Estimates for ideal, clean interfaces

Ti₂AlC(0001) on a LaBr₃(101̄0) substrate
functional: surrogate r²SCAN+rVV10
remark: this method failed a lab check: work of separation
work of interfacial separation: 1.1 J m⁻²

Bi₂In₄S₉(100) on a ZnSe(100) substrate
functional: surrogate r²SCAN+rVV10
work of interfacial separation: 0.37 J m⁻²

Bi(011̄2) on a Ga₂AsP(100) [zincblende (110)] substrate
functional: surrogate r²SCAN+rVV10
remark: this method failed a lab check: work of separation
work of interfacial separation: 0.7 J m⁻²

fluorite-type PbF₂(111)–Pd(111) interface
functional: surrogate r²SCAN+rVV10
remark: this method failed a lab check: a work of adhesion's change between two substrates
work of separation (WoS): 0.9 J m⁻²

P6/mmm TaB2(0001) on R-3m CsICl2(10-11)
functional: surrogate r²SCAN+rVV10
remark: this method failed a lab check: work of separation
work of interfacial separation: 2.17 J m⁻²

ScAl₃(111) on an Ag₂F(101̄0) substrate
functional: surrogate r²SCAN+rVV10
work of interfacial separation: 2.73 J m⁻²

TiSe₂(0001) on a SnSe₂(0001) substrate
functional: surrogate r²SCAN+rVV10
remark: this method failed a lab check: work of separation
work of interfacial separation: 0.28 J m⁻²

Pnma CoB(110) on P4/nmm BiOCl(001)
functional: surrogate r²SCAN+rVV10
remark: this method failed a lab check: work of separation
work of interfacial separation: 0.67 J m⁻²

Nb-terminated 211 MAX-type Nb₂AlC(0001)–Na(110) interface
functional: surrogate r²SCAN+rVV10
remark: this method has passed no lab check, and failed one on pairs that react
work of separation (WoS): 1.46 J m⁻²

Pm-3m Ni3Ge(100) on Pnma IrSi(011)
functional: surrogate r²SCAN+rVV10
work of interfacial separation: 4.33 J m⁻²

Pt₃Si(111̄) on a MoC(112̄0) substrate
functional: surrogate r²SCAN+rVV10
work of interfacial separation: 4.46 J m⁻²

P63/mmc Os(0001) on Fd-3m C(110)
functional: surrogate r²SCAN+rVV10
remark: this method failed a lab check: work of separation
work of interfacial separation: 4.9 J m⁻²

I-42d CuInS2(101) on P-3m1 MgCl2(0001)
functional: surrogate r²SCAN+rVV10
work of interfacial separation: 0.18 J m⁻²

Pbcn V2C(110) on P4/nmm HfSiS(001)
functional: surrogate r²SCAN+rVV10
work of interfacial separation: 2.43 J m⁻²

ZnSe(111)B on a Na₂S(111) substrate
functional: surrogate r²SCAN+rVV10
work of interfacial separation: 0.9 J m⁻²

TaAs(103) on a PtTe(0001) substrate
functional: surrogate r²SCAN+rVV10
work of interfacial separation: 0.67 J m⁻²

ScS(100) on a Ba₂ZrS₄(001) substrate
functional: surrogate r²SCAN+rVV10
remark: this method failed a lab check: work of separation
work of interfacial separation: 0.71 J m⁻²

fluorite-type CoSi₂(110)–CoAl(110) interface
functional: surrogate r²SCAN+rVV10
remark: this method has passed no lab check, and failed one on pairs that react
work of separation (WoS): 3.78 J m⁻²

TiRe(110) on a MoO₃(100) substrate
functional: surrogate r²SCAN+rVV10
remark: this method failed a lab check: work of separation
work of interfacial separation: 3.13 J m⁻²

HfMo₂(110) on a ZrB₁₂(110) substrate
functional: surrogate r²SCAN+rVV10
work of interfacial separation: 6.32 J m⁻²

Rb₂PtS₂(001) on a BaHBr(001) substrate
functional: surrogate r²SCAN+rVV10
work of interfacial separation: 0.22 J m⁻²

WB₂(0001) on a Cu(110) substrate
functional: surrogate r²SCAN+rVV10
work of interfacial separation: 4.14 J m⁻²

Li₂Se(110) on a LaScO₃(001) substrate
functional: surrogate r²SCAN+rVV10
work of interfacial separation: 1.32 J m⁻²

Cu₃Au(111) on a Fe₄N(110) substrate
functional: surrogate r²SCAN+rVV10
work of interfacial separation: 2.92 J m⁻²